Estimates, from a fitted model

ML-estimated hardness [GPa]
Sb<sub>12</sub>S [R-3m, No. 166] is 0.94
Fe<sub>0.215</sub>Mn<sub>1.935</sub>Ir<sub>5</sub>P<sub>2</sub> is 7.5
Ti<sub>0.26</sub>Hf<sub>0.37</sub>Zr<sub>0.37</sub>Ni<sub>0.97</sub>Pd<sub>0.03</sub>Sn is 6.7
Li8TeAs5Pb is 2.66
SrRuF6 is 3.26
Ba<sub>0.45</sub>Sr<sub>2.55</sub>MgTa<sub>2</sub>O<sub>9</sub> is 11.0
AlNiRh is 5.4
Os<sub>0.75</sub>Sr<sub>0.25</sub>Si<sub>2</sub> [Pnma, No. 62] is 12.1
Er<sub>3</sub>EuIr<sub>3</sub>O<sub>12</sub> is 11.8
Ge2As3O [Imm2] is 3.97
TaNbWMoSe is 5.8
Ta<sub>0.83</sub>W<sub>0.17</sub>C is 16.8
SrNdTlS<sub>3</sub> is 1.88
Nb<sub>2.17</sub>Mn<sub>0.83</sub> is 7.2
EuTl is 0.61
HfTe<sub>0.1</sub>Se<sub>1.9</sub> is 1.75
Ge<sub>2</sub>SC is 5.2
BaCeAg<sub>3</sub>Cu<sub>4</sub>S<sub>6</sub> is 1.71
Sm<sub>0.96</sub>Ce<sub>0.04</sub> is 0.60
cerium monocarbide is 6.7
ZnAg<sub>2</sub>(VS<sub>3</sub>)<sub>2</sub> is 2.04
Ti<sub>0.79</sub>V<sub>0.21</sub>C is 32.6
CeLaCoSi3 is 7.0
K8CeO6 is 1.68
CeMn2Sn2 is 2.81
B<sub>3</sub>Br<sub>7</sub> is 0.94
K<sub>4</sub>Ge<sub>21.62</sub>Zn<sub>1.38</sub> is 3.35
Mg4V11CuB4Ir10 is 10.3
CaCuSn is 3.76
Ta<sub>0.82</sub>Re<sub>0.18</sub> is 4.39
Ni<sub>0.11</sub>V<sub>0.89</sub>C is 21.0
GdNi<sub>0.83</sub>Cu<sub>4.17</sub> is 4.38